Machine-learning estimates, not calculations

Calculations on the C (111) [Fd-3m]/Mg3NF3 (100) [Pm-3m] interface with estimated r²SCAN+rVV10 yield an ideal work of separation (W_sep) of 1.63 J/m2.
Calculations on the Cu2CdSnTe4 (001) [I-42m]/Na3OCl (100) [Pm-3m] interface with estimated r²SCAN+rVV10 yield an ideal work of separation (W_sep) of 0.84 J/m2.
Calculations on the V3S (101) [I-42m]/Ir (111) [Fm-3m] interface with estimated r²SCAN+rVV10 yield an ideal work of separation (W_sep) of 4.78 J/m2.
Calculations on the Si-terminated CoSi (111)–Ba (110) interface with estimated r²SCAN+rVV10 (remark: this method has passed no lab check, and failed one on pairs that react) yield a separation work of 2.5 J/m2.
Calculations on the Ti-terminated TiB2 (0001)–Pt (111) interface with estimated r²SCAN+rVV10 (remark: this method has passed no lab check, and failed one on pairs that react) yield a separation work of 6.38 J/m2.
With estimated r²SCAN+rVV10, we obtain for the Ti (10-11) [P6_3/mmc]/CaSnF6 (01-12) [R-3] interface (remark: this method failed a lab check: work of separation) an ideal work of separation (W_sep) of 3.79 J/m2.
Calculations on the PtSi (100) [Pnma]/Pt3Ge2 (001) [Pnma] interface with estimated r²SCAN+rVV10 yield an ideal work of separation (W_sep) of 2.11 J/m2.
With estimated r²SCAN+rVV10, we obtain for the CoAl (111) [Pm-3m]/YSi2 (10-10) [P6/mmm] interface an ideal work of separation (W_sep) of 4.6 J/m2.
With estimated r²SCAN+rVV10, we obtain for the ZrRu (110) [Pm-3m]/CaAgAs (10-10) [P-62m] interface (remark: this method failed a lab check: work of separation) an ideal work of separation (W_sep) of 2.66 J/m2.
With estimated r²SCAN+rVV10, we obtain for the Pd2Si (0001) [P-62m]/IrSi (101) [Pnma] interface an ideal work of separation (W_sep) of 3.14 J/m2.
Calculations on the Cr5B3 (001) [I4/mcm]/Zr3Si (100) [P4_2/n] interface with estimated r²SCAN+rVV10 yield an ideal work of separation (W_sep) of 4.52 J/m2.
With estimated r²SCAN+rVV10, we obtain for the WC (11-20) [P-6m2]/Nb3Pt (110) [Pm-3n] interface an ideal work of separation (W_sep) of 4.99 J/m2.